These calculated values have been blurred a little, so none is exact.

Evaluating the pair binding energy (neutral defects, positive = bound) for a nearest-neighbor Vac<sub>Sr</sub>–Vac<sub>O</sub> pair in antiferrodistortive strontium titanate (remark: sensitive to the host's soft mode; the perfect host can distort, which the reference lacks; the host may rearrange around v_Sr(0)) with approximate DFT-HSE06 gives 5.2 eV.
Our approximate DFT-r2SCAN estimate of the transfer energy from bulk Ge to bulk Si<sub>0.5</sub>Ge<sub>0.5</sub> for Sn_Ge or Sn_Si at the Si<sub>0.5</sub>Ge<sub>0.5</sub>/Ge(001) heterointerface (areal density 1.55 × 10¹⁴ cm⁻²) (remark: the alloy is an ordered stand-in) is about 0.12 eV.
The approximate DFT-r2SCAN functional places the energy relative to the main interface site (Sb site, third atomic layer of GaSb) for the InAs/GaSb(001) heterostructure with an interfacial Sb atom replaced by P (areal density 1.33 × 10¹⁴ cm⁻²) at about 0.15 eV.
Note that the approximate DFT-r2SCAN upper bound for the barrier height of long-range 3-D migration for Ge migration by the interstitial mechanism in ZrSiO4 (I41/amd, zircon-type, charge +4) (remark: r2SCAN's barrier changed by +0.51 eV from the smaller supercell to the larger, so it may not be converged in the cell's size) is 2.41 eV.
The charge-state transition level (0/+) referenced to the VBM for a nearest-neighbor Ti<sub>Hf</sub>–La<sub>Hf</sub> pair in ordered Hf<sub>0.5</sub>Zr<sub>0.5</sub>O<sub>2</sub> (Pc, ordered mixed crystal) (remark: the host may rearrange around La_Hf–Ti_Hf(+1)), according to approximate DFT-r2SCAN, is about -0.02 eV.
For a system consisting of a bilayer with GeSe on top of HgI<sub>2</sub> (remark: this method failed a lab check: barrier for holes), the approximate r2SCAN+rVV10 with HSE06 band edges hole barrier from HgI<sub>2</sub> into GeSe is about -1.41 eV.
Modelling W migration by the vacancy mechanism in Al (Fm-3m, fcc, on Al's site, paired with a vacancy of Al) with approximate DFT-r2SCAN, one finds that the E<sub>a</sub> for diffusion is about 4.0 eV.
Next is Sb interstitial migration in BAs (boron arsenide) (F-43m, zinc-blende, charge state +1), where approximate DFT-HSE06 puts the three-dimensional migration energy at about 2.5 eV.
With approximate HSE06 + spin-orbit coupling, the electron barrier from Zn<sub>0.8125</sub>Mg<sub>0.1875</sub>Se<sub>0.5625</sub>Te<sub>0.4375</sub> into MgS<sub>0.3125</sub>Se<sub>0.6875</sub> for the Zn<sub>0.8125</sub>Mg<sub>0.1875</sub>Se<sub>0.5625</sub>Te<sub>0.4375</sub>/MgS<sub>0.3125</sub>Se<sub>0.6875</sub> heterojunction grown on InP(001) is about 0.25 eV.
The approximate DFT-r2SCAN prediction for the transfer energy from bulk Ge to bulk Si<sub>0.5</sub>Ge<sub>0.5</sub> of Mg_Ge or Mg_Si at the Si<sub>0.5</sub>Ge<sub>0.5</sub>/Ge(001) heterointerface (areal density 1.55 × 10¹⁴ cm⁻²) (remark: the alloy is an ordered stand-in) is 0.5 eV.
Turning to a nearest-neighbor Li<sub>i</sub>–Al<sub>Ge</sub> pair in Ge (germanium), the approximate DFT-HSE06 pair binding energy (E<sub>F</sub> at the VBM, positive = bound) amounts to 0.38 eV.
For a nearest-neighbor Si<sub>Ga</sub>–Ga<sub>Zn</sub> pair in InGaZnO<sub>4</sub> (IGZO) (P2/m, ordered mixed crystal), the pair binding energy (neutral defects, positive = bound) at the approximate DFT-HSE06 level of theory is about -0.19 eV.
